Machine-learning estimates, not calculations

formula & method & remark & result \\
\hline
film of Ta(110) on Y2O3(110) & ML-estimated r²SCAN+rVV10 & this method failed a lab check: a work of adhesion's change between two substrates & separation work 1.82 J m-2 \\
P63/mmc Ru(0001) on Fm-3m HfN(100) & ML-estimated r²SCAN+rVV10 & - & ideal work of separation (W_sep) 3.46 J m-2 \\
L12 ScRh3(110) on top of hexagonal Zn(0001) & ML-estimated r²SCAN+rVV10 & - & ideal work of separation (W_sep) 3.65 J m-2 \\
film of CuPd(110) on MoB2(01−12) & ML-estimated r²SCAN+rVV10 & this method has passed no lab check, and failed one on pairs that react & separation work 3.49 J m-2 \\
Fm-3m Pt(111) on P-421c Pd4S(110) & ML-estimated r²SCAN+rVV10 & - & ideal work of separation (W_sep) 3.47 J m-2 \\
I4/mmm MoSi2(110) on P63/mcm Sc5Si3(0001) & ML-estimated r²SCAN+rVV10 & - & ideal work of separation (W_sep) 2.97 J m-2 \\
Im-3m Ir3Ge7(110) on Pnma YF3(010) & ML-estimated r²SCAN+rVV10 & this method failed a lab check: work of separation & ideal work of separation (W_sep) 0.52 J m-2 \\
trigonal SrSb2O6(11-20) on top of orthorhombic Sr2Si(100) & ML-estimated r²SCAN+rVV10 & - & ideal work of separation (W_sep) 2.24 J m-2 \\
hexagonal Pt2Si3(0001) on top of cubic VH2(111) & ML-estimated r²SCAN+rVV10 & - & ideal work of separation (W_sep) 2.07 J m-2 \\
cubic V3Ge(100) on top of trigonal La2O3(0001) & ML-estimated r²SCAN+rVV10 & this method failed a lab check: work of separation & ideal work of separation (W_sep) 1.75 J m-2 \\
film of Pb(111) on B-terminated W2B(001) & ML-estimated r²SCAN+rVV10 & this method has passed no lab check, and failed one on pairs that react & separation work 1.43 J m-2 \\
zinc-blende BeTe(100) on top of cubic MgAl2O4(100) & ML-estimated r²SCAN+rVV10 & - & ideal work of separation (W_sep) 2.51 J m-2 \\